Estimated by a model fitted to DFT

compound, theory, remark, interfacial work of separation [J/m^2]
ThRh3 (111) on top of SrCaGe (100), ML-estimated r2SCAN+rVV10, this method failed a lab check: work of separation, 1.76
NbAs (103) on top of TiTc (111), ML-estimated r2SCAN+rVV10, -, 3.52